Sr₂BaO₃ in No. 71, La at the Sr position, Δμ at the growth limit of lowest defect ΔHf by ML-r²SCAN with HSE06 band edges (remark: further charges may be stable) -> formation energy with Fermi level in mid gap -1.5 eV
CeMn3Tl9C2O18 in P1, neutral O vacancy, O-rich by ML-r2SCAN -> defect formation energy 1.1 eV
Zn₅TaRbAs₂S₁₅ in No. 2 by ML-r²SCAN+rVV10 -> mean lattice thermal conductivity with one isotope of each element at 300 K by the Boltzmann equation in r2SCAN 0.7 W/(m K)
non-crystalline Al-Si-O-N (cation ratio Al:Si = 56:44, N/(N+O) = 0.07) by ML-r²SCAN+rVV10 (remark: a learned potential made the glass) -> Young's modulus 116 GPa
non-crystalline Ga–Te (51 at.% Ga and 49 at.% Te) by ML-HSE06 (remark: a learned potential made the glass) -> estimated gap without tail states 1.9 eV
ZrO₂ with a CoFe metal gate by ML-r2SCAN (remark: a learned potential made the glass) -> unrelaxed work of separation 2.2 J/m²
NaSbO₃/PbTi₀.₇₅Ge₀.₂₅O₃ heterojunction, pseudomorphic on LaSc₀.₇₅In₀.₂₅O₃(001) by an ML model of a dielectric-dependent hybrid with spin–orbit coupling (remark: this method failed a lab check) -> electron barrier from the first layer into the second 1.3 eV
Al0.625Ga0.375P/Al0.5Ga0.5P on GaP(001) by ML-HSE06 with spin–orbit coupling (remark: this method failed a lab check) -> hole barrier from the first layer into the second -0.1 eV